Surrogate-model predictions

## P6/mmm ThNi2(10-10) on Fm-3m NiSi2(111)
estimated r²SCAN+rVV10 results
work of separation: 4.61 J/m²

## Pm-3m LaPd3(100) on Pm-3n W(110)
estimated r²SCAN+rVV10 results
work of separation: 4.36 J/m²

## Pm-3m Ti3InN(100) on Pm-3m MgAu(110)
estimated r²SCAN+rVV10 results
work of separation: 2.14 J/m²

## Al (001) on top of orthorhombic perovskite-type YAlO₃ (010)
estimated r²SCAN+rVV10 results
remark: this method failed a lab check: a work of adhesion's change between two substrates
work of separation: 2.3 J/m²

## Pm-3m YPt3(100) on Fd-3m SrPd2(111)
estimated r²SCAN+rVV10 results
work of separation: 2.75 J/m²

## RuAl (111) [Pm-3m]/YbHg (110) [Pm-3m] stack
estimated r²SCAN+rVV10 results
work of separation: 3.11 J/m²

## I4/mmm MoSi2(101) on Cmmm BiTi8O7(010)
estimated r²SCAN+rVV10 results
work of separation: 2.01 J/m²

## ZrN (100) [Fm-3m]/RbLaO₂ (0001) [R-3m] stack
estimated r²SCAN+rVV10 results
remark: this method failed a lab check: work of separation
work of separation: 0.26 J/m²

## FeNi₃ (111) [Pm-3m]/Ti₃O (0001) [P-31c] stack
estimated r²SCAN+rVV10 results
work of separation: 5.33 J/m²

## Fd-3m Fe3O4(110) on P63/mmc MnSb(10-10)
estimated r²SCAN+rVV10 results
work of separation: 1.55 J/m²

## ThTe (110) [Pm-3m]/CoB (210) [Pnma] stack
estimated r²SCAN+rVV10 results
work of separation: 2.87 J/m²

## PrCd (100) [Pm-3m]/MoSe₂ (0001) [P6₃/mmc] stack
estimated r²SCAN+rVV10 results
remark: this method failed a lab check: work of separation
work of separation: 1.23 J/m²

## IrO₂ (100) [P4₂/mnm]/SrCaGe (100) [Pnma] stack
estimated r²SCAN+rVV10 results
remark: this method failed a lab check: work of separation
work of separation: 2.83 J/m²

## Ba₂SnO₄ (001) [I4/mmm]/WSe₂ (0001) [P6₃/mmc] stack
estimated r²SCAN+rVV10 results
work of separation: 0.42 J/m²

## LuIr₂ (100) [Fd-3m]/InP (100) [F-43m] stack
estimated r²SCAN+rVV10 results
remark: this method failed a lab check: work of separation
work of separation: 3.25 J/m²

## Pm-3m ZrIr3(111) on Fm-3m Pt(111)
estimated r²SCAN+rVV10 results
work of separation: 5.23 J/m²

## YAg (111) [Pm-3m]/CaNb₂O₆ (100) [Pbcn] stack
estimated r²SCAN+rVV10 results
remark: this method failed a lab check: work of separation
work of separation: 2.09 J/m²

## TiB₂ (10-12) [P6/mmm]/LaSe (100) [Fm-3m] stack
estimated r²SCAN+rVV10 results
work of separation: 2.15 J/m²

## WB₂ (0001) [P6₃/mmc]/Ir (110) [Fm-3m] stack
estimated r²SCAN+rVV10 results
work of separation: 6.58 J/m²

## V₆C₅ (0001) [P3₁12]/WSe₂ (0001) [P6₃/mmc] stack
estimated r²SCAN+rVV10 results
remark: this method failed a lab check: work of separation
work of separation: 0.35 J/m²

## Ag (111) [Fm-3m]/HfSiS (001) [P4/nmm] stack
estimated r²SCAN+rVV10 results
work of separation: 0.83 J/m²

## ZrS (001) [P4/nmm]/SmRh (111) [Pm-3m] stack
estimated r²SCAN+rVV10 results
work of separation: 1.67 J/m²

## GaN (110) [F-43m]/PbTe (110) [Fm-3m] stack
estimated r²SCAN+rVV10 results
work of separation: 1 J/m²

## V (110) [Im-3m]/Sc₅Ge₃ (10-11) [P6₃/mcm] stack
estimated r²SCAN+rVV10 results
work of separation: 2.98 J/m²